A fitted model's guesses:

When GaSbSe [C2/m] is calculated with ML-r2SCAN+rVV10, the formation energy is -0.4 eV/atom.

We ran ML-r2SCAN with HSE06's shift on amorphous P46Ca28Si26 oxide (remark: a learned potential made the glass; this method failed a lab check) and found that its estimated Tauc gap is 7.3 eV.